Within ML-r2SCAN, Sc3Hf2Ni3 in Immm is found to have a visible transmittance T_vis at a film thickness of 10 nm of 33 %.
BaAu2InGa in P4/nmm was studied in ML-r2SCAN, where its estimated SOC-corrected band gap equals 0.0 eV.
ZnGa2O2S2 in C2 was studied in ML-HSE06, where its estimated SOC-corrected band gap equals 3.2 eV.
Within ML-r2SCAN+SOC, Ca2BeGe2O7 in P-42_1m is found to have an energy separation of the spin-split conduction bands of 0 meV.
AgBi5S8 in F-43m was studied in ML-r2SCAN+SOC, where its r²SCAN energy gap with spin-orbit interaction equals 1.1 eV.
Within ML-r2SCAN, Na3Ca2US6 in C2/m is found to have an estimated direct gap Eg^dir of 1.5 eV.
Ba2PtPb3 in Pmm2 was studied in ML-r2SCAN, where its electronic DOS at the Fermi energy equals 0.42 per eV per atom.
Nb4CuGa in P4/mcc was studied in ML-r2SCAN, where its intensity reflection coefficient at 450 nm equals 55 %.